Machine-learning estimates, not calculations

Compound  Space group  System  Functional  Result
α-Al2O3  R-3c  Be on Al's site next to Si on Al's site  ML-hybrid DFT (HSE06)  binding energy (positive if they attract) (between neutral defects) 7.13 eV
wurtzite AlN  -  Mo substitutional on Al adjacent to an Y substitutional on Al  estimated hybrid DFT (HSE06)  binding energy (positive if they attract) (Mo_Al(0) + Y_Al(0) → Mo_Al–Y_Al(0)) 0.2 eV
zinc-blende GaSb  F-43m  Nb substitutional on Ga adjacent to a P substitutional on Sb  ML-estimated hybrid DFT (HSE06)  binding energy (positive if they attract) (Nb_Ga(0) + P_Sb(0) → Nb_Ga–P_Sb(0)) 0.15 eV
monoclinic HfO2  -  Na interstitial adjacent to an O interstitial  ML-predicted hybrid DFT (HSE06)  binding energy (positive if they attract) (Na_i(+1) + O_i(+1) → Na_i–O_i(+2)) -0.04 eV
bixbyite In2O3  Ia-3  S on O's site next to interstitial Cl  ML-hybrid DFT (HSE06)  binding energy (positive if they attract) (between neutral defects) 0.24 eV
zinc-blende SiGe  -  Sb substitutional on Ge adjacent to the vanadium interstitial, alloy with ordered site occupancy  ML-predicted hybrid DFT (HSE06)  binding energy (positive if they attract) (Sb_Ge(+1) + vanadium_i(0) + e⁻ → Sb_Ge–vanadium_i(0)) 0.35 eV
alpha-quartz GeO2  P3_121  Mg substitutional on Ge adjacent to a Sn substitutional on Ge  surrogate hybrid DFT (HSE06)  binding energy (positive if they attract) (Mg_Ge(-2) + Sn_Ge(0) → Mg_Ge–Sn_Ge(-2)) 0.03 eV
HfZrO4  Pc  Al substitutional on Hf adjacent to a Sr substitutional on Hf, alloy with ordered site occupancy  ML-hybrid DFT (HSE06)  binding energy (positive if they attract) (Al_Hf(-1) + Sr_Hf(0) → Al_Hf–Sr_Hf(-1)) 1.43 eV
wurtzite GaN  -  Sb substitutional on Ga adjacent to the Mn interstitial  estimated hybrid DFT (HSE06)  binding energy (positive if they attract) (Fermi level at mid-gap) -0.75 eV
BN  F-43m  Al on B's site next to interstitial Cl  ML-estimated hybrid DFT (HSE06)  binding energy (positive if they attract) (Al_B(0) + Cl_i(-1) → Al_B–Cl_i(-1)) 0.8 eV
zinc-blende AlAs  -  Ba substitutional on Al adjacent to the N interstitial  ML-predicted hybrid DFT (HSE06)  binding energy (positive if they attract) (between neutral defects) 0.78 eV
quartz (SiO2)  P3_221  Lu substitutional on Si adjacent to the Na interstitial  ML-estimated hybrid DFT (HSE06)  binding energy (positive if they attract) (Lu_Si(0) + Na_i(+1) → Lu_Si–Na_i(+1)) 0.63 eV
anatase TiO2  I4_1/amd  Ca substitutional on Ti adjacent to the N interstitial  ML-estimated hybrid DFT (HSE06)  binding energy (positive if they attract) (Ca_Ti(-2) + N_i(+5) → Ca_Ti–N_i(+3)) 1.46 eV
zircon-type ZrSiO4  -  Ba substitutional on Si adjacent to a Fe substitutional on Zr  surrogate hybrid DFT (HSE06)  binding energy (positive if they attract) (Ba_Si(+1) + Fe_Zr(+1) → Ba_Si–Fe_Zr(+2)) 1.1 eV
Si-I  -  substitutional Ag adjacent to substitutional Al  surrogate hybrid DFT (HSE06)  binding energy (positive if they attract) (between neutral defects) 1.37 eV
ZB GaAs  -  Nb substitutional on Ga adjacent to the H interstitial  estimated hybrid DFT (HSE06)  binding energy (positive if they attract) (Fermi level at the conduction band's bottom) 0.59 eV
zinc-blende GaP  F-43m  Sc on Ga's site next to Sc on Ga's site  ML-predicted hybrid DFT (HSE06)  binding energy (positive if they attract) (between neutral defects) 0.02 eV
monoclinic Ga2O3  -  Hf substitutional on Ga adjacent to a Mo substitutional on Ga  estimated hybrid DFT (HSE06)  binding energy (positive if they attract) (Fermi level at the conduction band's bottom) 0.07 eV
monoclinic ZrO2  P2_1/c  Ge substitutional on Zr adjacent to the Be interstitial  ML-estimated hybrid DFT (HSE06)  binding energy (positive if they attract) (Ge_Zr(-2) + Be_i(0) → Ge_Zr–Be_i(-2)) 0.74 eV
diamond (C)  -  substitutional B adjacent to substitutional Pd  ML-estimated hybrid DFT (HSE06)  binding energy (positive if they attract) (between neutral defects) 3.01 eV
3C-SiC  F-43m  C vacancy defect adjacent to the Li interstitial  surrogate hybrid DFT (HSE06)  binding energy (positive if they attract) (Fermi level at mid-gap) -0.2 eV
hexagonal La2O3  P-3m1  C on La's site next to Mg on La's site  estimated hybrid DFT (HSE06)  binding energy (positive if they attract) (C_La(+3) + Mg_La(+1) → C_La–Mg_La(+4)) 0.72 eV
zinc-blende ZnTe  -  Ti substitutional on Zn adjacent to the Na interstitial  estimated hybrid DFT (HSE06)  binding energy (positive if they attract) (between neutral defects) 0.63 eV
cubic Sc2O3  Ia-3  F on O's site next to interstitial Na  ML-estimated hybrid DFT (HSE06)  binding energy (positive if they attract) (F_O(-1) + Na_i(+1) → F_O–Na_i(0)) 0.73 eV